Estimates for ideal, clean interfaces

copper gallium diselenide (101) [I-42d]/germanium dioxide (110) [P4<sub>2</sub>/mnm] interface
functional: estimated r²SCAN+rVV10
work of separation: 0.8 J/m²